Crystal	Symmetry	Theory	c$_{v}$ at 298 K [J g⁻¹ K⁻¹]
Ca3MgZnSb4	C2/c	ML-r2SCAN+rVV10	0.307
Sc$_{5}$Sn$_{5}$RhS$_{14}$	P1	ML-DFT-r2SCAN	0.415
RbAuTe	P63/mmc	ML-r2SCAN+rVV10	0.177
Sr$_{3}$ScNb$_{3}$GaGe$_{7}$	P4/mmm	ML-DFT-r2SCAN	0.304
CdAlSbSe	R3m	ML-r2SCAN+rVV10	0.273
Mg$_{2}$CoTa$_{2}$O$_{8}$	C2/c	ML-r2SCAN+U	0.404
calcium orthosilicate	Pnma	ML-DFT-r2SCAN	0.722
CrPd	P4/mmm	ML-DFT-r2SCAN	0.300